Formula	Symmetry	System	Functional	Remark	Result
MnCo4	Fmmm	(010) surface	ML-r2SCAN	-	work function 4.55 eV
La0.5Y0.5LuO3/KTa0.25Nb0.75O3 heterojunction grown on SrTiO3(001)	-	-	an ML model of a dielectric-dependent hybrid with spin–orbit coupling	this method failed a lab check	hole barrier from the first layer into the second 0.56 eV
P-3m1 TiTe2(0001) on P63/m Nb3Se4(10-10)	-	-	ML-r2SCAN+rVV10	this method failed a lab check	work of separation 0.78 J/m²
MnCoNiGa	P4_2/mmc, #131	(1 0 0) facet	an ML model of the study of adsorption in HSE06+D4 (starting from r2SCAN's structures)	-	adsorption energy of O by HSE06+D4 -0.75 eV
Zn3Mo2O9	P2_1/m, #11	-	ML-r2SCAN+U	without LO-TO splitting	highest zone-center phonon frequency 996 cm⁻¹
Sc3CoC4 on GaP(001)	-	-	ML-r2SCAN	-	interface energy -0.28 J/m²
TiSi2(010) (Cmcm) on a CaBr2(010) substrate	-	-	ML-r2SCAN+rVV10 with HSE06 band edges	this method failed a lab check	electron barrier 2.10 eV
β-Al0.75In0.25GaO3/β-Al0.75In0.5Ga0.75O3 heterojunction grown on β-AlGaO3(010)	-	-	an ML model of a dielectric-dependent hybrid with spin–orbit coupling	this method failed a lab check	electron barrier from the first layer into the second -0.64 eV
Rh3Zn/ZrO2 interface, interfacial oxygen 4.5 nm⁻²	-	-	ML-r2SCAN	a learned potential made the glass	unrelaxed work of separation 2.47 J/m²
Mo solute in Ti at 400 K	-	-	ML-r2SCAN	-	free energy of segregation to grain boundaries -0.39 eV
Ca2Mo3Si4	P21/c	Mo and Ca on each other's sites, charge: 0	ML-r2SCAN	-	energy to exchange two nearby atoms 2.72 eV
YIn3 on Ga2AsP(110)	-	-	ML-r2SCAN with HSE06 band edges	this method failed a lab check	electron barrier 1.00 eV
4H-SiC(000-1) with a PdGa overlayer	-	-	ML-r2SCAN	-	interface energy 1.78 J/m²
Rb2NaScBr6	Fm-3m, #225	substitutional Gd on the Na site, in the growth that favours it most	ML-r2SCAN+rVV10 with HSE06 band edges	further charges may be stable	formation energy with Fermi level in mid gap -1.57 eV
Ca2CuSi2O7	P-421m	-	ML-r2SCAN and HSE06	-	static dielectric constant 10.4
amorphous Zn22.2Bi12Si8.5O57.3	-	-	ML-r2SCAN+rVV10	a learned potential made the glass	Young's modulus 66 GPa